Surrogate-model predictions

Formula & Theory & Remark & Ideal work of separation [J m⁻²] \\
\hline
P63/mmc Co(0001) on I4/mmm La2O2Te(103) & ML-r2SCAN+rVV10 & this method failed a lab check: work of separation & 1.39 \\
Ni$_{2}$Si(101)/tetragonal GeO$_{2}$(100) & ML-r2SCAN+rVV10 & this method failed a lab check: work of separation & 1.34 \\
ZrRh$_{3}$(100)/body-centered cubic W(100) & ML-r2SCAN+rVV10 & - & 5.98 \\
Li(110)/SrGa$_{4}$(103) & ML-r2SCAN+rVV10 & - & 1.43 \\
Ru$_{7}$B$_{3}$(0001)/Nb$_{3}$Pt(111) & ML-r2SCAN+rVV10 & - & 6.08 \\
Pm-3m PdCu3(110) on R-3c LaAlO3(01-12) & ML-r2SCAN+rVV10 & this method failed a lab check: work of separation & 1.42 \\
P4/mbm Ta3B2(100) on I4/mcm Zr2Si(101) & ML-r2SCAN+rVV10 & - & 3.94 \\
PtSe$_{2}$(0001)/WP$_{2}$(021) & ML-r2SCAN+rVV10 & - & 0.36 \\
tetragonal MoO$_{2}$(100)/W$_{5}$Si$_{3}$(110) & ML-r2SCAN+rVV10 & - & 2.53 \\
Cmcm Nb2B3(010) on P63/mmc C(0001) & ML-r2SCAN+rVV10 & - & 1.29 \\
P63/mmc Ru(10-11) on I4/mcm V5Si3(110) & ML-r2SCAN+rVV10 & - & 5.74 \\
Fm-3m CoSi2(110) on I41/amd TiO2(112) & ML-r2SCAN+rVV10 & this method failed a lab check: work of separation & 1.11 \\
PtSb(10$\bar{1}$0)/TaB(010) & ML-r2SCAN+rVV10 & - & 3.45 \\
CuPN$_{2}$(101)/Cu$_{2}$CdSnTe$_{4}$(001) & ML-r2SCAN+rVV10 & - & 1.47 \\
IrSi(011)/LaN(100) & ML-r2SCAN+rVV10 & this method failed a lab check: work of separation & 2.26 \\
Ccce AuSn4(010) on P63/mmc Co(10-10) & ML-r2SCAN+rVV10 & - & 2.64 \\
PbS(100)/SrIn$_{2}$P$_{2}$(0001) & ML-r2SCAN+rVV10 & - & 1.06 \\
ScNi$_{2}$(111)/Os(0001) & ML-r2SCAN+rVV10 & - & 5.19 \\
La$_{4}$Ti$_{3}$O$_{12}$(01$\bar{1}$2)/BaCO$_{3}$(100) & ML-r2SCAN+rVV10 & - & 1.05 \\
Zr$_{5}$Te$_{4}$(100)/Zn$_{2}$V$_{2}$O$_{7}$(021) & ML-r2SCAN+rVV10 & this method failed a lab check: work of separation & 1.27 \\
HfSiS(001)/Bi$_{4}$Ge$_{3}$O$_{12}$(100) & ML-r2SCAN+rVV10 & this method failed a lab check: work of separation & 0.62 \\
CuAu(101) on NiSi(111) (MnP structure) & ML-r2SCAN+rVV10 & this method has passed no lab check, and failed one on pairs that react & 2.66 \\
TiN(001) on HfSiO$_{4}$(101) (zircon type) & ML-r2SCAN+rVV10 & this method failed a lab check: a work of adhesion's change between two substrates & 1.31 \\
Nb$_{3}$Sn(100)/Ti$_{9}$Se$_{2}$(100) & ML-r2SCAN+rVV10 & - & 3.86 \\